Estimated by a model fitted to DFT

With estimated r²SCAN+rVV10, we obtain for VB (010)/BaI2 (100) (remark: this method failed a lab check: work of separation) a work of separation of 0.88 J/m².

With estimated r²SCAN+rVV10, we obtain for Fm-3m NdTe(100) on P4/mmm CoPt(101) a work of separation of 2.27 J/m².

With estimated r²SCAN+rVV10, we obtain for V (110) bonded to ReB2 (11−20) (rhenium diboride structure) (remark: this method has passed no lab check, and failed one on pairs that react) a work of separation of 6.09 J/m².

Calculations on P63/m Nb3Se4(10-10) on R-3m CdCl2(0001) with estimated r²SCAN+rVV10 (remark: this method failed a lab check: work of separation) yield a work of separation of 0.49 J/m².

With estimated r²SCAN+rVV10, we obtain for BaSnF6 (11-20)/rhombohedral Ga2O3 (0001) a work of separation of 0.51 J/m².

Calculations on Bi2GeO5 (100)/MnSe (100) with estimated r²SCAN+rVV10 yield a work of separation of 1.21 J/m².

With estimated r²SCAN+rVV10, we obtain for CaZn2P2 (0001)/rhombohedral LaAlO3 (10-11) a work of separation of 0.85 J/m².

Calculations on P63/mmc Ti2GaC(0001) on P-3m1 Ta2C(0001) with estimated r²SCAN+rVV10 yield a work of separation of 5.57 J/m².

With estimated r²SCAN+rVV10, we obtain for TbHg (110)/LuS (100) a work of separation of 1.54 J/m².

With estimated r²SCAN+rVV10, we obtain for Pnma MoGe2(001) on Pbcn W2C(101) a work of separation of 4.54 J/m².

Calculations on PrSF (001)/BaTe (100) with estimated r²SCAN+rVV10 yield a work of separation of 0.35 J/m².

With estimated r²SCAN+rVV10, we obtain for Ir3Si (101)/Ni3C (01-12) a work of separation of 4.56 J/m².

With estimated r²SCAN+rVV10, we obtain for tetragonal YSi2 (103)/TiSe (10-10) a work of separation of 1.16 J/m².

With estimated r²SCAN+rVV10, we obtain for Fm-3m InTe(100) on P3121 IrGe4(10-11) a work of separation of 0.93 J/m².

With estimated r²SCAN+rVV10, we obtain for V (110)/Dy2O3 (110) (remark: this method failed a lab check: work of separation) a work of separation of 2.25 J/m².

With estimated r²SCAN+rVV10, we obtain for CoGe2 (201)/Cs (110) a work of separation of 0.93 J/m².

With estimated r²SCAN+rVV10, we obtain for Fm-3m LaTe(100) on Pm-3m YZn(110) a work of separation of 1.25 J/m².

Calculations on RbLaSe2 (0001)/YF3 (101) with estimated r²SCAN+rVV10 yield a work of separation of 0.25 J/m².

Calculations on Ni2Si (100)/Ca3SiO (100) with estimated r²SCAN+rVV10 (remark: this method failed a lab check: work of separation) yield a work of separation of 2.19 J/m².

Calculations on Rh (111)/NiMnSb (100) with estimated r²SCAN+rVV10 yield a work of separation of 3.91 J/m².

Calculations on Nb4AlC3 (0001)/Y5Ge3 (0001) with estimated r²SCAN+rVV10 yield a work of separation of 3.19 J/m².

Calculations on hexagonal YSi2 (10-11)/BaSnO3 (100) with estimated r²SCAN+rVV10 (remark: this method failed a lab check: work of separation) yield a work of separation of 1.68 J/m².

With estimated r²SCAN+rVV10, we obtain for Ti (0001)/MnIr (112) a work of separation of 5.1 J/m².

With estimated r²SCAN+rVV10, we obtain for Pm-3m HoRh(110) on Cmme Pb2OClF(010) (remark: this method failed a lab check: work of separation) a work of separation of 1.16 J/m².